Si<sub>15</sub>H<sub>13</sub>N<sub>3</sub>O<sub>4</sub> (P2<sub>1</sub>, #4) was studied in ML-r²SCAN+rVV10, where its average electron effective mass equals 2.38 m_0. Y<sub>4</sub>Mn<sub>2</sub>GaPdC<sub>2</sub> (P4/mmm, #123) was studied in ML-r2SCAN, where its K<sub>0</sub> equals 95 GPa. TiNiVIn (I-4, #82) was studied in ML-r2SCAN, where its K<sub>0</sub> equals 129 GPa. BaAg<sub>4</sub>S<sub>3</sub> (001) (Cmcm, #63) was studied in ML-r2SCAN, where its ionization potential equals 4.07 eV. MgHfN<sub>2</sub> (P3m1, #156) was studied in ML-r2SCAN, where its high-frequency dielectric constant ε<sub>∞</sub> (r2SCAN) equals 6.28. La in contact with β-Ga<sub>2</sub>O<sub>3</sub>(100) was studied in ML-r2SCAN, where its interface energy per unit area equals -6.34 J/m^2. Within ML-r²SCAN+rVV10, LaGa<sub>7</sub>B<sub>7</sub>Se<sub>23</sub> (C2/m, #12) (remark: without LO-TO splitting) is found to have a maximum zone-center phonon frequency (no LO-TO splitting) of 746 cm^-1. Within ML-r²SCAN+D4, NaSbOSe<sub>2</sub> (P4/nmm, #129) is found to have a ΔE<sub>f</sub> of -0.86 eV per atom. K<sub>2</sub>FeNp<sub>3</sub>O<sub>12</sub> (001) (P-1, #2) (from the bulk band edges) was studied in ML-r2SCAN, where its ionization potential equals 4.91 eV. Within ML-r²SCAN+U, La<sub>2</sub>NiHfO<sub>6</sub> (P2<sub>1</sub>/c, #14) (remark: without LO-TO splitting) is found to have a maximum zone-center phonon frequency (no LO-TO splitting) of 691 cm^-1. Within ML-r²SCAN with HSE06 band edges, CoAl in contact with CdZnTe<sub>2</sub>(001) (remark: this method failed a lab check) is found to have a Schottky barrier Φ<sub>n</sub> of 0.72 eV. Within ML-r²SCAN+rVV10, In<sub>2</sub>MgS<sub>4</sub> (100) (Pnma, #62) is found to have an ionization potential of 6.73 eV. Ca<sub>4</sub>BiSe<sub>2</sub>I (C2/m, #12) was studied in ML-HSE06, where its predicted band gap equals 1.41 eV. Within ML-r²SCAN+rVV10, Si(111) [Fd-3m] covered by TaB<sub>2</sub>(0001) [P6/mmm], coincidence cell 4 (remark: this method failed a lab check) is found to have an ideal work of separation of 4.08 J/m^2. The (20-1) surface of VOF3 (Pm) (from the bulk band edges) was studied in ML-r2SCAN, where its ionization potential equals 10.38 eV. Within ML-r²SCAN, quasi-harmonic to first order, TiCoPt (Pmmn, #59) is found to have a direction-averaged linear expansion coefficient α<sub>L</sub>(300 K) computed with the r2SCAN functional of 9.9 ppm/K. Ga migration by the vacancy mechanism in SiGa (I41/amd) (path: the easiest) was studied in ML-r²SCAN on a learned potential's paths, where its diffusion energy barrier equals 0.66 eV. LaNb/HfO<sub>2</sub> was studied in ML-r2SCAN (remark: a learned potential made the glass; this method failed a lab check), where its effective work function equals 3.30 eV. monolayer GaSe on Sn(101) was studied in ML-r²SCAN+rVV10 with HSE06 band edges (remark: this method failed a lab check), where its Schottky barrier Φ<sub>n</sub> equals 0.83 eV. SrTi<sub>3</sub>Au<sub>5</sub> (C2/m, #12) was studied in ML-r2SCAN, where its ΔE<sub>f</sub> equals -0.53 eV per atom. Within ML-r²SCAN with HSE06 band edges, the N<sub>O</sub> defect in scandium aluminate (Pnma, #62) (Δμ at the growth limit of lowest defect ΔH<sub>f</sub>) (remark: further charges may be stable) is found to have a formation energy for E<sub>F</sub> in the middle of the band gap of 1.55 eV. Within ML-r²SCAN with HSE06 band edges, Ni<sub>3</sub>Ge in contact with GaSb(110) (remark: this method failed a lab check) is found to have a Schottky barrier Φ<sub>n</sub> of 0.31 eV. The Pd<sub>Mg</sub> defect in Mg<sub>4</sub>SnTe<sub>5</sub> (I-4m2, #119) was studied in ML-r²SCAN with HSE06 band edges (remark: further charges may be stable), where its trap level E<sub>t</sub> − E<sub>v</sub> (0/-) equals 0.43 eV. Within ML-r2SCAN, Sc<sub>6</sub>CH<sub>2</sub> (C2/m, #12) is found to have a ΔE<sub>f</sub> of -0.40 eV per atom.